README: all listed values are machine-learned estimates of what the stated method would give and should not be cited as calculations or measurements. Some random noise has been added.

If ML-estimated HSE06 hybrid DFT is used for the complex formed by P substituting for O and interstitial Cl (P_O–Cl_i) in quartz-type GeO2, the resulting pair binding energy (neutral pair from neutral constituents, positive = bound) is about 2.70 eV.
Checked the ML-estimated r2SCAN meta-GGA segregation energy (final minus initial energy as the dopant leaves the semiconductor interior for the best interface site) for an extra copper atom between lattice sites in the interfacial region of amorphous Al0.9Mg0.1O1.45/SiGe (100) (remark: an idealized interface; a learned potential made the glass) and got -0.3 eV.
Using ML-estimated r2SCAN+rVV10, we find that the relaxed separation work for TiN (001) in contact with Hf-terminated SrHfO3 (101) (orthorhombic perovskite structure) across an interface containing an amount of carbon equivalent to 1/2 ML (remark: this method failed a lab check: a work of adhesion's change between two substrates) is 0.86 J m⁻².
For the Au_i defect sitting between the Ni3Sn4 (relaxed from COD 2106093) film and the Si (111) surface (remark: an idealized interface), ML-estimated r2SCAN meta-GGA gives the interface segregation energy as about -3.3 eV.
Turning to the La/Si (100) interface with substitutional boron (remark: an idealized interface), the ML-estimated r2SCAN meta-GGA dopant segregation energy (best interface site relative to the semiconductor interior, negative if the interface is preferred) amounts to about -1.1 eV.
We report the ML-estimated r2SCAN+rVV10 relaxed interfacial work of separation for a film of Os (0001) on PbF2 (110) (fluorite structure) with 3/4 ML of oxygen at the interface (remark: this method failed a lab check: a work of adhesion's change between two substrates) as 0.47 J m⁻².
The Eb for neutral pair from neutral constituents (positive means attraction) for Co on Be's site next to Hf on Be's site in wurtzite BeO (P63mc), according to ML-estimated HSE06 hybrid DFT, is 1.3 eV.
[ML-estimated r2SCAN meta-GGA] The segregation energy per atom (most stable interface position minus a position inside the semiconductor) for an extra copper atom between lattice sites in the interfacial region of amorphous HfO2/Si (100) (remark: an idealized interface; a learned potential made the glass) is -0.1 eV.
Density functional theory with ML-estimated r2SCAN+rVV10 puts the work of separation for the Pt (111)/Li2SiO3 (100) (lithium metasilicate structure) interface after the addition of sulfur at a dose of 1.0e15 cm^-2 (remark: this method failed a lab check: a work of adhesion's change between two substrates) at about 0.4 J m⁻².
The predicted complex binding energy (positive means attraction) for neutral defects for the Mo-W pair (Mo(Ga)–W(i)) in gallium antimonide-I, using ML-estimated HSE06 hybrid DFT, is 1.93 eV.
For the chlorine-niobium pair (Cl_i–Nb_In) in bixbyite In2O3 (Ia-3), ML-estimated HSE06 hybrid DFT gives the pairing energy (positive means attraction) for neutral pair from neutral constituents as about 3.1 eV.
The ML-estimated HSE06 hybrid DFT result for the binding energy E_b (energy cost of separating the pair) for neutral pair from neutral constituents of Na on Si's site next to interstitial O in diamond cubic Si (Fd-3m) is 2.0 eV.
The table lists the ML-estimated r2SCAN meta-GGA solute segregation energy (energy with the dopant at its preferred interface site less that with it in the semiconductor) for copper at an interstitial site at the interface between Ti3Cu4 and Ge (100) (remark: an idealized interface) as about -2.1 eV.
Within the ML-estimated HSE06 hybrid DFT approximation, the complex binding energy (energy cost of separating the pair) for neutral pair from neutral constituents for Cuᵢ-Ni(Al) in rhombohedral AlLaO₃ (R3̄c) takes the value 0.6 eV.
Estimated binding energy (positive if they attract) (between neutral defects) for Cl on Si's site next to Ge on Si's site in diamond cubic Si (Fd-3m) (ML-estimated HSE06 hybrid DFT): 0.1 eV.
[ML-estimated r2SCAN meta-GGA] The dopant segregation energy (best interface site relative to the semiconductor interior, negative if the interface is preferred) for the Zr_i defect at the junction of Pd2As and Si (100) (remark: an idealized interface) is about -2.57 eV.
With ML-estimated HSE06 hybrid DFT, the binding energy of the added interstitial for a complex of one vacancy and one Te on adjoining lattice sites in α-Ge after capturing a single vanadium interstitial (remark: all defects neutral) is 2.2 eV.
For reference, the ML-estimated r2SCAN meta-GGA bulk-to-interface transfer energy (dopant energy at the best interface site minus that in the semiconductor) for the Zn_Si substitutional defect at an interface site in the ZrIr2/Si (100) stack (remark: an idealized interface) is -1.88 eV.
